Machine-learning estimates, not calculations

According to ML-predicted HSE06, N interstitial in charge state -1 in Sc2O3 (bixbyite) has a migration enthalpy of 1.68 eV. At the ML-HSE06 level, the F_i defect in the first coordination shell of Ca at a site normally held by Ga in monoclinic Ga2O3 shows a binding energy (positive if they attract) (Ca_Ga(-1) + F_i(0) → Ca_Ga–F_i(-1)) of 0.67 eV. At the estimated r2SCAN level, Be interstitial in charge state 0 in orthorhombic Si2N2O shows a kinetic barrier to long-range diffusion of 1.38 eV. At the ML-estimated HSE06 level, a nearest-neighbor pair of Nb replacing a Ga atom and substitutional Nb on the Ga sublattice in wurtzite GaN shows a charge-conserving binding energy for Nb_Ga(0) + Nb_Ga(0) → Nb_Ga–Nb_Ga(0) of 0.76 eV. According to surrogate HSE06, a nearest-neighbor pair of a Na atom at an interstitial site and interstitial N in 4H-SiC (remark: shallow levels aren't counted) has a ε(+1/0) − E_V of 1.28 eV. According to estimated HSE06, a nearest-neighbor pair of a lithium atom occupying a hafnium site and boron at a hafnium site in ferroelectric orthorhombic HfO2 (remark: shallow levels aren't counted) has a -4/-5 level relative to the VBM of 5.89 eV. According to ML-predicted HSE06, a complex of the C-on-O substitution and the P-on-Hf substitution at nearest-neighbour separation in Hf0.5Zr0.5O2 in hafnia's polar orthorhombic form, with Hf and Zr in alternate (001) planes has a binding energy (positive if they attract) (C_O(+6) + P_Hf(+1) → C_O–P_Hf(+7)) of 1.09 eV. At the estimated r2SCAN level, interstitially diffusing Co carrying total charge +3 in InGaZnO4 (P2/m) (ordered crystalline) shows a migration barrier of 1.25 eV. At the ML-estimated HSE06 level, the V_Al-Na_i complex in wurtzite AlN (P63mc) shows a defect-pair binding energy for v_Al(-3) + Na_i(+1) → v_Al–Na_i(-2) of 3.7 eV. According to surrogate HSE06, migration of interstitial chromium in ZnSe (F-43m) (zinc-blende, charge +1) has a long-range migration barrier of 0.49 eV. According to ML-predicted HSE06, substitutional lithium on the lanthanum sublattice paired with a vacant oxygen site in rhombohedral LaAlO3 (remark: shallow levels aren't counted) has an energy of the 0/-1 transition below the conduction band bottom of 1.28 eV. At the ML-r2SCAN level, O_As + V_As complex, q = 0 in AlAs (zinc-blende) shows a migration barrier of 2.5 eV. At the ML-estimated HSE06 level, a Sr atom occupying an In site paired with a Cl_i interstitial in bixbyite In2O3 (Ia-3) shows an equilibrium binding energy at mid-gap of 0.72 eV. At the ML-r2SCAN level, Se on O moving with a neighbouring V_O carrying total charge 0 in tetragonal ZrO2 shows a migration barrier of 2.73 eV. According to surrogate HSE06, Lu on Si's site next to O on N's site in β-Si3N4 has an energy gain upon Lu_Si(0) + O_N(+1) → Lu_Si–O_N(+1) of 1.18 eV. At the ML-estimated r2SCAN level, fluorine hopping via vacancies in Ni (Fm-3m) (fcc, on Ni's site, paired with a vacancy of Ni) shows a migration barrier of 0.94 eV. According to ML-HSE06, the Ti_Mo-Cr_i pair in bulk 2H-MoS2 has a binding energy (positive if they attract) (Ti_Mo(-2) + Cr_i(+2) → Ti_Mo–Cr_i(0)) of 2.09 eV. According to ML-HSE06, the Bi_Ge-Li_i complex in diamond-cubic Ge has a reaction energy gain for Bi_Ge(+1) + Li_i(+1) → Bi_Ge–Li_i(+2) of -0.28 eV. At the estimated HSE06 level, the nearest-neighbour configuration of the V_In defect and B at a site normally held by In in zinc-blende InP (remark: shallow levels aren't counted) shows a transition level above valence band (-2/-3) of 1.06 eV. At the surrogate HSE06 level, Sn on the Hf sublattice with the Re_Hf substitutional defect as its nearest neighbour in hafnon (HfSiO4) shows a binding energy (positive if they attract) (Re_Hf(+2) + Sn_Hf(0) → Re_Hf–Sn_Hf(+2)) of -0.05 eV. According to estimated HSE06, a complex of a N_O substitution and a Te_O substitution in low quartz (SiO2) has a binding energy (Fermi level at the valence band's top) of 1.41 eV. According to surrogate HSE06, a complex of a copper atom occupying a zirconium site and zinc at a silicon site in zircon, ZrSiO4 has a binding energy with the Fermi level at the valence band's top of 0.62 eV. According to ML-predicted HSE06, a W atom occupying a Ti site beside an In atom occupying a Ti site in anatase TiO2 (I41/amd) has a neutral-state association energy of 2.9 eV. According to ML-predicted HSE06, a nearest-neighbor pair of a Li atom at an interstitial site and interstitial C in diamond cubic Si has a pair binding energy (C_i(-1) + Li_i(+1) + e⁻ → C_i–Li_i(-1)) of 1.3 eV. According to estimated HSE06, the C_Ga-Li_Ga pair in zinc-blende GaAs (remark: shallow levels aren't counted) has a transition level above valence band (0/-1) of 0.14 eV. According to surrogate HSE06, the N_O substitutional defect and one F atom in place of a host O atom side by side in Cu2O (Pn-3m) has a binding energy (positive if they attract) (F_O(-1) + N_O(-1) → F_O–N_O(-2)) of -0.38 eV. According to estimated HSE06, W migration by the interstitial mechanism in GeO2 (P3121) (α-quartz, charge +1) has a hopping barrier for long-range diffusion of 1.37 eV. At the surrogate HSE06 level, the Nb_Zn-Si_Zn pair in wurtzite ZnO (P63mc) (remark: shallow levels aren't counted) shows a transition level above valence band (+5/+4) of 0.95 eV. At the surrogate HSE06 level, the -1 state of N atom at an interstitial site in Y2O3 (Ia-3) (bixbyite) shows a migration barrier of 1.63 eV. According to surrogate HSE06, an extra Cu atom between lattice sites as a nearest neighbour of O substituting for Se in bulk 2H-WSe2 has a binding energy evaluated at the conduction band's bottom of 0.07 eV. At the surrogate r2SCAN level, the Cu_C–V_C complex in rock-salt TaC shows an energy barrier for diffusion (excluding formation) of 5.41 eV. According to ML-estimated HSE06, the Be_i-C_i pair in ZnTe (F-43m) (remark: shallow levels aren't counted) has a location of ε(+1/0) above the valence band edge of 0.78 eV.